Neural-network predictions for known or invented materials (not first-principles results).

We ran ML-r²SCAN on Co₆FeRh₃ThV₃ (I-42m) and found that its intraband plasma frequency is 2.43 eV.
We ran an ML model of a dielectric-dependent hybrid with spin–orbit coupling on β-In0.5Ga1.5O3/β-AlIn0.5Ga0.5O3 on β-Al0.25Ga1.75O3(−201) (remark: this method failed a lab check) and found that its conduction-band edge of β-AlIn₀.₅Ga₀.₅O₃ above that of β-In₀.₅Ga₁.₅O₃ is 0.45 eV.
We ran ML-r2SCAN+rVV10 on a B₄NaTa(0 6 1) slab (Cmcm) and found that its surface formation energy is 1.72 J/m2.
When C₃MnSc₂ (Pbam) is calculated with ML-r²SCAN, the formation enthalpy is -0.46 eV per atom.
When Pb₃Se₅Zn₂ (P321) is calculated with ML-r²SCAN, the r2SCAN high-frequency relative permittivity is 10.3.
We ran ML-r2SCAN with HSE06 band edges on nitrogen-site carbon in wurtzite-derived CdGeN₂ (remark: further charges may be stable) and found that its (0/-) level relative to the valence band maximum is 1.47 eV.
We ran ML-r²SCAN on amorphous La43Si33Al24 oxide (remark: a learned potential made the glass) and found that its form. energy is -3.37 eV per atom.
When CuAu(101) on LaOBr(001) is calculated with ML-r2SCAN+rVV10 with HSE06 band edges, the Schottky barrier to the conduction band is 1.77 eV.
When the (112) surface of Ni3In4Sb (I4/mmm) is calculated with ML-r²SCAN, the surface formation energy is 0.75 J/m2.
We ran ML-r²SCAN on the Si(110)/Ti₂AlC interface, with interfacial Sb and found that its γ_int is 0.02 J/m2.
We ran ML-r²SCAN on the a-Al₂O₃–crystalline Ti₃Hf interface, with 2 O/nm² at the interface (remark: a learned potential made the glass; this method failed a lab check) and found that its WF_eff is 3.60 eV.
We ran ML-r²SCAN on the AlP(001)/TiAl₃ interface and found that its γ_int is 1.10 J/m2.
When ScMgCo4B4 (P21/m) is calculated with ML-r²SCAN, the intraband plasma frequency is 2.21 eV.
When a B₂CuY₂(1 1 0) slab (Cmmm) is calculated with ML-r²SCAN, the work function is 2.96 eV.
We ran an ML model of the study of a defect (r2SCAN, against HSE06's band edges, with one trapped carrier's self-interaction removed) on an interstitial lithium atom in HfO₇SrTi₂ (Pnma) (remark: further charges may be stable) and found that its defect formation energy (DFE) with EF at the center of the band gap, under defect-favoring growth conditions is -1.01 eV.
When a Ga₀.₆₈₇₅In₀.₃₁₂₅Sb/Al₀.₁₈₇₅In₀.₈₁₂₅Sb heterostructure on In₀.₈₁₂₅Al₀.₁₈₇₅Sb(001) is calculated with ML-HSE06 with spin–orbit coupling (remark: this method failed a lab check), the conduction-band edge of In₀.₈₁₂₅Al₀.₁₈₇₅Sb above that of In₀.₃₁₂₅Ga₀.₆₈₇₅Sb is 0.32 eV.